Properties predicted by machine learning for real and hypothetical materials (not calculations).

crystal	symmetry	system	method	result
BaNb2O3(VO4)2	No. 167	at T = 300 K	ML-r²SCAN	lattice thermal conductivity (c) 1.19 W/(m K)
C6S2F12	No. 14	-	ML-r2SCAN+rVV10	estimated least direct gap with spin-orbit coupling 3.85 eV
AuCr2P4	No. 227	-	ML-r²SCAN	interband ε2 (3 eV) 14.5
KCd2AcF8	No. 119	-	ML-r²SCAN	cohesive energy with spin-orbit coupling 4.31 eV/atom
C13H11BrSr5	No. 2	-	ML-r2SCAN+rVV10	distance to the next valence band 0.016 eV
Cu2Sb2SiS6	No. 9	-	ML-r²SCAN	electron density of states mass 1.43 m_e
Ba9Sr6Y20S45	R32	(10-11) surface	ML-r²SCAN	estimated gap at face 1.60 eV
Y2Cu4AuRh3	No. 115	-	ML-r²SCAN	reflectance (650 nm) 59.0 %